Estimates, from a fitted model

compound | ML-estimated highest zone-centre phonon frequency [cm⁻¹]
Li2.47Mn3Ni0.53O8 666
Cs2O7PbV2 915
Ni3Sb7 237
Cs2IrLi2O4 759
In2FeS3.4O0.6 488
O2Sm3 327
CoSb2Se4 247
CaMn2O6Re 732
PScSe4 498
Na1.5K0.5MnPHO3F4 [P21/m, #11] 1707
CeF7Fe 651
Li0.95Na0.05MnO2 675
Cu2MnPbS4 349
Rb0.8K0.2AgC2 1994
Na2AgP 303
Cs5LiMo9O30 [Fdd2, #43] 1029
F3H4NSn 2235
LiO2RbSn 662
Mn3O8Sb2 721
NiPd6Y2 226
AuB2Cs 1232
Br7Re3S7 513
NaYbTeO4 743
La2O2Se3Sn 476
LuSi 353
BrF6K3 [I4/mmm, #139] 519
Al2BrO4Sm 851
Sc1.091Al1.8698Ga0.0382O4 846
FeGe2H6O6 2650
Gd2MgMnO6 679
Ba6Ca5CdNb4O22 782
C2Rb2Rh 1910